Machine-learning estimates for known or invented materials (not calculations).

crystal, symmetry, functional, mean electron mass [electron masses]
rhombohedral Ba2(OH)2BrCl, "R3c, No. 161", ML-r²SCAN, 0.43
triclinic manganese potassium gallium oxide MnK2GaO6, "P1, No. 1", ML-r2SCAN+U, 9.6
tetragonal ordered Cs0.5Rb0.5Br, "P4/mmm, No. 123", ML-r2SCAN+rVV10, 0.37
Cr3Ti2WO16, P63/m, ML-r2SCAN+rVV10, 1.96
hexagonal Be19N12S, "P6_3/mmc, No. 194", ML-r²SCAN, 0.54
Ni5Ge2H2O13, I4/mmm, ML-r2SCAN+U+rVV10, 2.09
triclinic copper molybdenum oxide CuMoO4, "P-1, No. 2", ML-r²SCAN, 8.1
RbGaP2S7, P3, ML-r2SCAN+rVV10, 1.05
rhombohedral Rb2Ge3Se5O, "R-3c, No. 167", ML-r2SCAN+rVV10, 0.78
orthorhombic Sr5Sb3PF4, "Pbcn, No. 60", ML-r2SCAN+rVV10, 0.37
monoclinic C4H6O7Ca, "P2_1, No. 4", ML-r2SCAN+rVV10, 5.6
monoclinic cesium calcium uranium sulfide Cs3Ca2US6, "C2/m, No. 12", ML-r2SCAN+rVV10, 5.6
CsScZnO3, Cmcm, ML-r²SCAN, 0.49
trigonal SrCN2, "P3_121, No. 152", ML-r²SCAN, 0.67
C14H16F3FrO2, P-1, ML-r2SCAN+rVV10, 6.2
orthorhombic barium calcium oxide BaCa2O3, "Fdd2, No. 43", ML-r²SCAN, 0.65